Surrogate-model predictions

Ia-3 Lu2O3(100) on I4/mmm Ca4Bi2O(001) / ML-estimated r2SCAN+rVV10 / work of separation 1.42 J/m²
Al(111) on top of Hf3Ge2(110) / ML-estimated r2SCAN+rVV10 / work of separation 2.95 J/m²
Ca(100) on top of SrMoO4(101) / ML-estimated r2SCAN+rVV10 (remark: this method failed a lab check: work of separation) / work of separation 0.89 J/m²
Bi2Al4O9(001) on top of BiI3(01-12) / ML-estimated r2SCAN+rVV10 / work of separation 0.56 J/m²
P42/mnm MoO2(100) on P-31m SrSb2O6(10-11) / ML-estimated r2SCAN+rVV10 (remark: this method failed a lab check: work of separation) / work of separation 1.2 J/m²
TaN(10-10) [P-62m] on top of NbGe2(10-10) / ML-estimated r2SCAN+rVV10 / work of separation 3.89 J/m²
TiN(001)/B-terminated HfB2(0001) interface / ML-estimated r2SCAN+rVV10 (remark: this method has passed no lab check, and failed one on pairs that react) / work of separation 2.48 J/m²
ThTe(110) on top of AuSn(0001) / ML-estimated r2SCAN+rVV10 / work of separation 2.01 J/m²
Cu(111) on top of Zr3AlN(021) / ML-estimated r2SCAN+rVV10 / work of separation 3.54 J/m²
C2/m TaSb2(001) on Ama2 Sr2SnS4(010) / ML-estimated r2SCAN+rVV10 (remark: this method failed a lab check: work of separation) / work of separation 1.54 J/m²
Pt2Ge3(100) on top of TaB2(0001) / ML-estimated r2SCAN+rVV10 / work of separation 3.74 J/m²
LaCd(111) on top of fcc Co(110) / ML-estimated r2SCAN+rVV10 / work of separation 3.01 J/m²
AgIn5Se8(001) on top of monoclinic Ga2O3(100) / ML-estimated r2SCAN+rVV10 / work of separation 0.33 J/m²
Fm-3m Au(111) on Cmc21 Al4CO4(110) / ML-estimated r2SCAN+rVV10 (remark: this method failed a lab check: work of separation) / work of separation 0.77 J/m²
CuZn(110)/Nb2C(0001) interface / ML-estimated r2SCAN+rVV10 (remark: this method has passed no lab check, and failed one on pairs that react) / work of separation 3.95 J/m²
HfSi2(001) on top of Nb3Te(110) / ML-estimated r2SCAN+rVV10 / work of separation 4.4 J/m²
CoPt(100) on top of HfTe5(021) / ML-estimated r2SCAN+rVV10 / work of separation 1.83 J/m²
Pt3Te4(0001) on top of HoHg(111) / ML-estimated r2SCAN+rVV10 / work of separation 2.04 J/m²
Cmcm YGe(010) on Cmcm VB(010) / ML-estimated r2SCAN+rVV10 / work of separation 3.12 J/m²
SiGe(110) on top of orthorhombic BiVO4(010) / ML-estimated r2SCAN+rVV10 / work of separation 1.27 J/m²
TiH2(101) on top of MgCN2(01-12) / ML-estimated r2SCAN+rVV10 (remark: this method failed a lab check: work of separation) / work of separation 0.92 J/m²
Mo3B2(110) on top of Ni3Si(110) / ML-estimated r2SCAN+rVV10 / work of separation 5.48 J/m²
SrPd2(111) on top of TmAu(111) / ML-estimated r2SCAN+rVV10 / work of separation 2.43 J/m²
IrGe4(0001) on top of Ir(111) / ML-estimated r2SCAN+rVV10 / work of separation 3.59 J/m²